Estimates, from a fitted model

Columns: ML-estimated high-frequency dielectric constant; ML-estimated microhardness [GPa]
La2CaAl2O7 is 4.01 11.4
In0.96Ga0.04P is 9.4 4.92
Co7BiCl12 is 3.84 1.92
Al0.85In0.15N is 4.44 14.8
Sm5AgS8 is 7.1 3.46
SrCo3Pd2Rh2O11 is 8.5 10.1
Hf0.9Mo0.1O2 is 4.55 11.0
P1.4Bi0.6O3 is 3.62 4.51
PdCl4 is 5.2 1.22
Sr2Mg(ClO)2 is 3.17 2.88
CuGeS3 is 6.7 2.40
Ga2AsSe4 is 7.8 1.99
HfCu2O4 is 5.3 7.7
CeSn4P12 is 15.2 3.97
Fe12Mg2O22Sr2 is 4.83 7.6
Cs3ICl6 is 2.77 0.53